# Surrogate-model predictions

According to ML-DFT-HSE06, RbIn(SeO₄)₂ (P1̄) has an estimated least direct gap of 5.0 eV.
According to ML-DFT-HSE06, Ca₂Y₂O₅ (P2₁/c) has an estimated least direct gap of 5.4 eV.
At the ML-DFT-HSE06 level, TlCu₃In₄I₁₆ (P1) shows an estimated least direct gap of 2.4 eV.
At the ML-DFT-r2SCAN level, HgZn₃S₄ (Pmn2₁) shows an estimated least direct gap of 1.8 eV.
According to ML-DFT-r2SCAN, Mg4Sc2Si2Se2O9 (Fd-3m) has an estimated least direct gap of 3.2 eV.
According to ML-DFT-r2SCAN, Gd₂AlRhO₆ (P1̄) has an estimated least direct gap of 2.0 eV.
At the ML-DFT-HSE06 level, K₃La₆Fe₄P₇O₃₂ (P1̄) shows an estimated least direct gap of 3.7 eV.
At the ML-r2SCANh level, Mn4ZnS3 (C2) shows an estimated least direct gap of 1.7 eV.
At the ML-GW (G0W0@r2SCAN) level, YF₃ (P3̄c1) shows an estimated least direct gap of 9.5 eV.
At the ML-GW (G0W0@r2SCAN) level, Rb2Sc2Sn3Bi2O13 (P3) shows an estimated least direct gap of 4.8 eV.
According to ML-DFT-HSE06, C₂₃H₁₅ClO (P2₁) has an estimated least direct gap of 2.9 eV.
At the ML-r2SCAN+rVV10 level, NaAg₂NbSe₄ (P4̄2m) shows an estimated least direct gap of 2.0 eV.
According to ML-r2SCAN+rVV10, W₂MoTe₆ (Cm) has an estimated least direct gap of 1.0 eV.
At the ML-r2SCAN+U level, Ac₃TaCu₁₀O₂₁ (I4̄) shows an estimated least direct gap of 0.6 eV.
According to ML-DFT-HSE06, C10H13N3O (C2/m) has an estimated least direct gap of 4.4 eV.
At the ML-DFT-HSE06 level, KSnSb (P3m1) shows an estimated least direct gap of 0.9 eV.
According to ML-r2SCAN+rVV10, CaTlBi3Te2As2I14 (P21) has an estimated least direct gap of 1.6 eV.
According to ML-DFT-HSE06, KCuInCl5 (C2/c) has an estimated least direct gap of 2.3 eV.
At the ML-HSE06+D3 level, CsBrCl₂ (P6₃/mmc) shows an estimated least direct gap of 3.8 eV.
According to ML-DFT-r2SCAN, LiAl₅O₇(OH)₂ (P2₁/c) has an estimated least direct gap of 6.3 eV.
According to ML-DFT-HSE06, BiInSe₃ (Pcca) has an estimated least direct gap of 1.6 eV.
At the ML-DFT-r2SCAN level, K₂Mg₅(PO₄)₄ (P1̄) shows an estimated least direct gap of 5.7 eV.
At the ML-HSE06+D3 level, Cs₂GeO₃ (Cmcm) shows an estimated least direct gap of 5.1 eV.
At the ML-DFT-HSE06 level, Ba₃MgSb₂O₉ (P3̄m1) shows an estimated least direct gap of 2.5 eV.
According to ML-r2SCAN+U, RbUV₂O₈ (P3̄m1) has an estimated least direct gap of 2.3 eV.
According to ML-r2SCAN+U, RaMnF₆ (R3̄m) has an estimated least direct gap of 3.8 eV.
According to ML-DFT-HSE06, C17H20ClN (P21) has an estimated least direct gap of 4.8 eV.
At the ML-DFT-HSE06 level, Li4AgAlP2Se (Cccm) shows an estimated least direct gap of 2.1 eV.
At the ML-DFT-r2SCAN level, Mg₂Sb₂O₇ (P3̄) shows an estimated least direct gap of 3.1 eV.
According to ML-r2SCAN+U, AuScPuO₆ (P3̄1c) has an estimated least direct gap of 0.9 eV.
At the ML-DFT-HSE06 level, B₂H₄N₁₂ (P2₁/c) shows an estimated least direct gap of 4.2 eV.
At the ML-r2SCAN+rVV10 level, Hg₂Zn₃TeSe₄ (Imm2) shows an estimated least direct gap of 0.4 eV.